Surrogate-model predictions

When PtGe(101)/hexagonal C(0001) is calculated with ML-estimated r2SCAN+rVV10, the work of separation is 0.38 J/m². We ran ML-estimated r2SCAN+rVV10 on AuSn(10-11)/Ti8C5(01-12) and found that its work of separation is 2.56 J/m². When Im-3m Fe(100) on Pnma YCuS2(100) is calculated with ML-estimated r2SCAN+rVV10 (remark: this method failed a lab check: work of separation), the work of separation is 1.52 J/m². When Fd-3m ZnAl2O4(100) on R-3m Ba3V2O8(01-15) is calculated with ML-estimated r2SCAN+rVV10, the work of separation is 1.45 J/m². We ran ML-estimated r2SCAN+rVV10 on Hf(0001) on Al2O3(11−20) (corundum structure) (remark: this method failed a lab check: a work of adhesion's change between two substrates) and found that its work of separation is 2.3 J/m². We ran ML-estimated r2SCAN+rVV10 on Pt(100)/Ti2O(10-10) and found that its work of separation is 6.53 J/m². When Fm-3m PmPo(100) on P-62m TaN(11-20) is calculated with ML-estimated r2SCAN+rVV10, the work of separation is 1.79 J/m². When Ag(110)/CoSi2(111) is calculated with ML-estimated r2SCAN+rVV10, the work of separation is 2.03 J/m². When an Ir(001)/KCl(110) stack is calculated with ML-estimated r2SCAN+rVV10 (remark: this method failed a lab check: a work of adhesion's change between two substrates), the work of separation is 0.65 J/m². When BiTi8O7(010)/TlSbTe2(0001) is calculated with ML-estimated r2SCAN+rVV10 (remark: this method failed a lab check: work of separation), the work of separation is 0.5 J/m². When P-3m1 MgO2H2(0001) on R-3c NdAlO3(10-11) is calculated with ML-estimated r2SCAN+rVV10, the work of separation is 0.89 J/m². We ran ML-estimated r2SCAN+rVV10 on MgPSe3(0001)/KLaO2(0001) and found that its work of separation is 0.25 J/m².